Estimated by a model fitted to DFT

Task: estimate the ML-predicted r²SCAN result for Pt hopping between interstitial positions in GaP (q = +2).
Answer: migration barrier 1.04 eV

Q: What does surrogate r²SCAN give for As migration by the interstitial mechanism in HfSiO4 (space group I41/amd) (zircon-type, charge 0)?
A: The migration barrier is 0.55 eV.

Q: What does surrogate r²SCAN give for Pt hopping between interstitial positions in AlN (q = +1)?
A: The migration barrier is 1.25 eV.

Q: What does ML-estimated HSE06 give for Ba hopping between interstitial positions in O2Ti (space group I41/amd, #141) (anatase, q = +2)?
A: The migration barrier is 1.17 eV.

Task: estimate the ML-r²SCAN result for Ge hopping between interstitial positions in SeZn (q = +1).
Answer: migration barrier 0.73 eV

Q: What does estimated HSE06 give for vanadium hopping between interstitial positions in FOY (space group R-3m, #166) (rhombohedral, q = +2)?
A: The migration barrier is 2.1 eV.

Task: estimate the ML-HSE06 result for Sn migration by the interstitial mechanism in Si2N2O (space group Cmc21) (orthorhombic, charge +2).
Answer: migration barrier 0.9 eV

Task: estimate the ML-estimated r²SCAN result for Pd hopping between interstitial positions in GaSb (q = +2).
Answer: migration barrier 0.6 eV